Approximate values from a learned model for known or invented materials.

With ML-r2SCAN+rVV10, we obtain for the orthorhombic perovskite-structured CaTiO3 (001)/CuPd (110) interface (remark: this method failed a lab check) a W_sep of 1.11 J m-2.
Calculations on the Li-ended γ-LiAlO2-structured LiAlO2 (101)/Ag (111) interface with ML-r2SCAN+rVV10 (remark: this method failed a lab check) yield a W_sep of 0.53 J m-2.
Calculations on Cu(001) on Ti-ended Ti2AlC(0001) (211 MAX structure) with ML-r2SCAN+rVV10 (remark: this method failed a lab check) yield a W_sep of 4.32 J m-2.
Calculations on the FeB-structured TiSi (110)/Pd (111) interface with ML-r2SCAN+rVV10 (remark: this method failed a lab check) yield a W_sep of 4.11 J m-2.
Calculations on the MnP-structured NiSi (011)/Ca (001) interface with ML-r2SCAN+rVV10 (remark: this method failed a lab check) yield a W_sep of 2.39 J m-2.
Calculations on the scheelite-structured CaWO4 (001)/Ir (111) interface with ML-r2SCAN+rVV10 (remark: this method failed a lab check) yield a W_sep of 0.69 J m-2.
Calculations on the matlockite-structured LaOCl (001)/CuAu (101) interface with ML-r2SCAN+rVV10 (remark: this method failed a lab check) yield a W_sep of 0.42 J m-2.
With ML-r2SCAN+rVV10, we obtain for Bi(0001) on NbN(110) (rock salt structure) (remark: this method failed a lab check) a W_sep of 1.28 J m-2.
With ML-r2SCAN+rVV10, we obtain for the Nb-ended aluminium diboride-structured NbB2 (0001)/Re (0001) interface (remark: this method failed a lab check) a W_sep of 5.77 J m-2.
With ML-r2SCAN+rVV10, we obtain for the TiSi2 (111) (C54 type)/Rh (001) interface (remark: this method failed a lab check) a W_sep of 5.00 J m-2.
With ML-r2SCAN+rVV10, we obtain for the lithium niobate-structured LiTaO3 (10−10)/Cu (111) interface (remark: this method failed a lab check) a W_sep of 0.88 J m-2.
Calculations on the Mo-ended rhombohedral MoB2-structured MoB2 (0001)/Rh (001) interface with ML-r2SCAN+rVV10 (remark: this method failed a lab check) yield a W_sep of 5.96 J m-2.
Calculations on the GeO2 (0001) (quartz type)/Na (110) interface with ML-r2SCAN+rVV10 (remark: this method failed a lab check) yield a W_sep of 0.87 J m-2.
With ML-r2SCAN+rVV10, we obtain for the B-ended aluminium diboride-structured TiB2 (0001)/Ni (111) interface (remark: this method failed a lab check) a W_sep of 5.13 J m-2.
Calculations on Cu(111) on N-ended Ti3AlN(111) (antiperovskite structure) with ML-r2SCAN+rVV10 (remark: this method failed a lab check) yield a W_sep of 3.08 J m-2.
With ML-r2SCAN+rVV10, we obtain for the orthorhombic perovskite-structured SrHfO3 (001)/Fe (110) interface (remark: this method failed a lab check) a W_sep of 1.78 J m-2.
With ML-r2SCAN+rVV10, we obtain for the scheelite-structured SrMoO4 (112)/Mo (110) interface (remark: this method failed a lab check) a W_sep of 1.34 J m-2.
With ML-r2SCAN+rVV10, we obtain for K(110) on SnO2(100) (rutile structure) (remark: this method failed a lab check) a W_sep of 1.31 J m-2.
With ML-r2SCAN+rVV10, we obtain for the Si3N4 (10−10) (β-silicon nitride type)/CuZn (110) interface (remark: this method failed a lab check) a W_sep of 1.91 J m-2.
With ML-r2SCAN+rVV10, we obtain for Sb(0001) on ThO2(111) (fluorite structure) (remark: this method failed a lab check) a W_sep of 0.34 J m-2.
With ML-r2SCAN+rVV10, we obtain for the Ti-ended orthorhombic perovskite-structured CaTiO3 (010)/Pt (001) interface (remark: this method failed a lab check) a W_sep of 1.46 J m-2.
With ML-r2SCAN+rVV10, we obtain for the SiO2 (0001) (quartz type)/Pt (111) interface (remark: this method failed a lab check) a W_sep of 0.38 J m-2.
Calculations on the spinel-structured MgAl2O4 (001)/Cu (001) interface with ML-r2SCAN+rVV10 (remark: this method failed a lab check) yield a W_sep of 0.80 J m-2.
With ML-r2SCAN+rVV10, we obtain for the fluorite-structured NiSi2 (111)/NiAl (110) interface (remark: this method failed a lab check) a W_sep of 2.52 J m-2.